A fitted model's guesses (not calculations)

IrAu2Sn4 (space group C2/m) | ML-r2SCAN meta-GGA | Poisson's ratio σ 0.341
TaNa3O4 (space group C2/c) | ML-r2SCAN meta-GGA | Poisson's ratio σ 0.247
PdFeSe4 (space group P2/m) | ML-r2SCAN+rVV10 | Poisson's ratio σ 0.297
ZnCo2Ti (space group P4/mmm) | ML-r2SCAN meta-GGA | Poisson's ratio σ 0.253
Ti4HfMnN5 (space group P4/nmm) | ML-r2SCAN meta-GGA | Poisson's ratio σ 0.222
TcCu (space group Pm-3m) | ML-r2SCAN meta-GGA | Poisson's ratio σ 0.378
TaHf2H2 (space group I4/mmm) | ML-r2SCAN meta-GGA | Poisson's ratio σ 0.328
Y4MgZn2Sn2Pd3 (space group I4/mmm) | ML-r2SCAN meta-GGA | Poisson's ratio σ 0.312
SnMo4GeC2 (space group P-6m2) | ML-r2SCAN meta-GGA | Poisson's ratio σ 0.317
Ba4Al5 (space group P63/mmc) | ML-r2SCAN meta-GGA | Poisson's ratio σ 0.214
Rb7KAs8O16 (space group Pbcm) | ML-r2SCAN meta-GGA | Poisson's ratio σ 0.268
BaAg2OsF8 (space group Pmmm) | ML-r2SCAN meta-GGA | Poisson's ratio σ 0.353